These calculated values have been blurred a little, so none is exact

monoclinic HfO2 (P21/c), complex of substitutional Si on the Hf site and the Ti_Hf substitutional defect at nearest-neighbour separation / approximate HSE06 (remark: Si_Hf–Ti_Hf(-4) may not be converged; some electrons of Si_Hf(-2) may be the host's own) / fixed-charge binding energy (q = -4) -0.44 eV
monoclinic ZrO2, nearest-neighbor pair of an oxygen vacancy and calcium on the zirconium site / approximate HSE06 (remark: the host may rearrange around Ca_Zr(0)) / binding energy, neutral complex from neutral partners 6.31 eV